Values estimated by a neural network (not calculations):

Calculations on Cr on Ga's site in Ga7AlP8 (F-43m) with ML-r²SCAN with HSE06 band edges (remark: further charges may be stable) yield a (0/-) acceptor level above the valence band of 1.3 eV.

With ML-HSE06, we obtain for a selenium-on-zinc antisite defect in ordered Cd0.125Zn0.875Se (F-43m) (remark: further charges may be stable) a (0/-) acceptor level above the valence band of 1.8 eV.

With ML-HSE06, we obtain for Ca on Er's site in ErMoO4Cl (C2/m) (remark: further charges may be stable; 4f levels left out) a (0/-) acceptor level above the valence band of 0.7 eV.

With ML-r²SCAN+rVV10 with HSE06 band edges, we obtain for a vacancy on the tellurium sublattice in ordered SiTe1.5S0.5 (Cm) (remark: further charges may be stable) a (0/-) acceptor level above the valence band of 1.6 eV.

With ML-r²SCAN with HSE06 band edges, we obtain for a potassium substitutional on barium in Ba2InNbO6 (Fm-3m) (remark: further charges may be stable) a (0/-) acceptor level above the valence band of 0.6 eV.

With ML-r²SCAN with HSE06 band edges, we obtain for a nickel substitutional on barium in BaY2S4 (Cccm) (remark: further charges may be stable) a (0/-) acceptor level above the valence band of 1.6 eV.

With ML-HSE06, we obtain for a nitrogen substitutional on phosphorus in SrIn2P2 (P63/mmc) (remark: further charges may be stable) a (0/-) acceptor level above the valence band of 1.1 eV.

Calculations on a fluorine substitutional on sulfur in In2Se2S (I41md) with ML-DD-RSH-CAM (remark: further charges may be stable) yield a (0/-) acceptor level above the valence band of 2.4 eV.

Calculations on an iodine substitutional on selenium in SrY2Se4 (Pnma) with ML-HSE06 (remark: further charges may be stable) yield a (0/-) acceptor level above the valence band of 2.6 eV.

Calculations on the fluorine self-interstitial in CaV2AgF13 (I4/mcm) with ML-r²SCAN with HSE06 band edges (remark: further charges may be stable) yield a (0/-) acceptor level above the valence band of 1.5 eV.

With ML-r²SCAN with HSE06 band edges, we obtain for a lithium substitutional on calcium in CaMg(CO3)2 (R-3) (remark: further charges may be stable) a (0/-) acceptor level above the valence band of 1.9 eV.

Calculations on a nitrogen substitutional on oxygen in YNbO4 (C2/c) with ML-HSE06 (remark: further charges may be stable) yield a (0/-) acceptor level above the valence band of 1.9 eV.

Calculations on a selenium-on-indium antisite defect in ordered In0.875Ga0.125Se (P63mc) with ML-HSE06 (remark: further charges may be stable) yield a (0/-) acceptor level above the valence band of 0.5 eV.

Calculations on a carbon substitutional on oxygen in ZnSn2O5 (Cmcm) with ML-r²SCAN with HSE06 band edges (remark: further charges may be stable) yield a (0/-) acceptor level above the valence band of 2.1 eV.

Calculations on a gold substitutional on gallium in Ga2Al2As2O9 (Pbam) with ML-HSE06 (remark: further charges may be stable) yield a (0/-) acceptor level above the valence band of 2.2 eV.

With ML-HSE06, we obtain for a vacancy on the germanium sublattice in BaSnGe3O9 (P-6c2) (remark: further charges may be stable) a (0/-) acceptor level above the valence band of 2.7 eV.

Calculations on an yttrium substitutional on gadolinium in GdCuOTe (P4/nmm) with ML-r²SCAN with HSE06 band edges (remark: further charges may be stable) yield a (0/-) acceptor level above the valence band of 1.9 eV.

Calculations on Li on Zn's site in CdZnTe2 (P-4m2) with ML-r²SCAN+rVV10 with HSE06 band edges (remark: further charges may be stable) yield a (0/-) acceptor level above the valence band of 0.0 eV.

With ML-HSE06, we obtain for a lithium substitutional on strontium in SrSi7N10 (Pc) (remark: further charges may be stable) a (0/-) acceptor level above the valence band of 0.7 eV.

Calculations on a nitrogen substitutional on oxygen in RbNa2BO3 (Pmmn) with ML-HSE06 (remark: further charges may be stable) yield a (0/-) acceptor level above the valence band of 3.2 eV.

With ML-r²SCAN with HSE06 band edges, we obtain for a carbon substitutional on phosphorus in NaMgP (F-43m) (remark: further charges may be stable) a (0/-) acceptor level above the valence band of 1.1 eV.

With ML-r²SCAN with HSE06 band edges, we obtain for a lithium substitutional on calcium in walstromite (BaCa2Si3O9) (remark: further charges may be stable) a (0/-) acceptor level above the valence band of 1.7 eV.

With ML-r²SCAN with HSE06 band edges, we obtain for an iron substitutional on potassium in KCa4(BO3)3 (Ama2) (remark: further charges may be stable) a (0/-) acceptor level above the valence band of 5.3 eV.

Calculations on N vacancy in Mg3CrN4 (Pmn21) with ML-HSE06 (remark: further charges may be stable) yield a (0/-) acceptor level above the valence band of 2.8 eV.